Task: estimate the ML-r2SCAN with HSE06 band edges result for Sc on Cd's site in Cu2CdSiTe2S2 in Fmm2 (remark: further charges may be stable).
Answer: transition level ε(+/0) measured from the VBM 1.0 eV

Q: What does ML-r2SCAN meta-GGA give for the (101) surface of CsYW2O8 in P2/c (from the bulk band edges)?
A: The ionization potential (IP) is 7.4 eV.

Task: estimate the ML-r2SCAN meta-GGA result for amorphous Zr–Ti–Nb–O (25 at.% Zr, 4.9 at.% Ti, 3 at.% Nb and 67.2 at.% O) (remark: a learned potential made the glass).
Answer: total dielectric constant (electronic + ionic) 25

Task: estimate the ML-r2SCAN with HSE06 band edges result for NbCr2 on AlSb(110) (remark: this method failed a lab check).
Answer: barrier height ΦBn 0.8 eV